Estimates for ideal, clean interfaces

* Fm$\bar{3}$m Ca(111)/R3m MoS$_{2}$(0001): surrogate r2SCAN+rVV10 (remark: this method failed a lab check: work of separation) work of separation W$_{sep}$ 1.4 J/m^2
* C2/m BaBiO$_{3}$(010)/Pm$\bar{3}$m BaZrO$_{3}$(110): surrogate r2SCAN+rVV10 work of separation W$_{sep}$ 2.36 J/m^2
* Ag(001) on GeO2(0001) (quartz structure): surrogate r2SCAN+rVV10 (remark: this method failed a lab check: a work of adhesion's change between two substrates) work of separation W$_{sep}$ 0.48 J/m^2
* Fd$\bar{3}$m HfW$_{2}$(100)/Pnma SrCaSn(001): surrogate r2SCAN+rVV10 (remark: this method failed a lab check: work of separation) work of separation W$_{sep}$ 2.21 J/m^2